Machine-learning estimates, not calculations

4H-CSi [P6_3mc, #186], cobalt in an interstitial position complexed with manganese in an interstitial position | surrogate DFT-HSE06 | association energy for Co_i⁺¹ + Mn_i⁺¹ → (Co_i–Mn_i)⁺² (> 0 is attractive): 0.33 eV
Si, substitutional tellurium dopant complexed with iron in an interstitial position | surrogate DFT-HSE06 | association energy for Te_Si⁺¹ + Fe_i⁰ → (Te_Si–Fe_i)⁺¹ (> 0 is attractive): 0.31 eV
monoclinic HfO2, carbon substitutional on oxygen complexed with a tungsten substitutional on hafnium | surrogate DFT-HSE06 | association energy for C_O⁺⁶ + W_Hf⁺² → (C_O–W_Hf)⁺⁸ (> 0 is attractive): -2.31 eV
wurtzite AlN [P63mc], Mo on Al's site next to Y on Al's site | estimated DFT-HSE06 | association energy for Mo_Al⁺² + Y_Al⁰ → (Mo_Al–Y_Al)⁺² (> 0 is attractive): 0.12 eV
tungstenite (S2W) [P6_3/mmc, #194], nitrogen substitutional on sulfur complexed with cobalt in an interstitial position | surrogate DFT-HSE06 | association energy for N_S⁻¹ + Co_i⁺¹ → (N_S–Co_i)⁰ (> 0 is attractive): 0.86 eV
α-Al2O3 [R-3c], C on O's site next to I on O's site | estimated DFT-HSE06 (remark: shallow levels aren't counted) | trap level Et − Ev (+1/+3): 2.57 eV
beta-Si3N4 [P63/m], Li on Si's site next to Sn on Si's site | ML-estimated DFT-HSE06 | association energy for Li_Si⁰ + Sn_Si⁰ → (Li_Si–Sn_Si)⁰ (> 0 is attractive): 0.42 eV
alpha-quartz SiO2 [P3221], Hf on Si's site next to Te on O's site | ML-DFT-HSE06 | association energy for n-type limit, EF = Ec (> 0 is attractive): 1.19 eV
monoclinic ordered Hf0.5Zr0.5O2 [Pc, #7], lithium substitutional on zirconium complexed with an yttrium substitutional on zirconium, modeled as an ordered alloy | surrogate DFT-HSE06 (remark: shallow levels aren't counted) | trap level Et − Ev (-4/-2): 1.95 eV
beta-Ga2O3, indium substitutional on gallium complexed with cobalt in an interstitial position | surrogate DFT-HSE06 (remark: shallow levels aren't counted) | trap depth Ec − Et (+1/+2): 1.7 eV
GaN, Ta_i migration, 5+ charge state | estimated DFT-r2SCAN | migration barrier: 1.84 eV
romarchite (OSn), molybdenum substitutional on tin complexed with a sodium substitutional on tin | estimated DFT-HSE06 | association energy for Mo_Sn⁺¹ + Na_Sn⁻¹ → (Mo_Sn–Na_Sn)⁰ (> 0 is attractive): 0.33 eV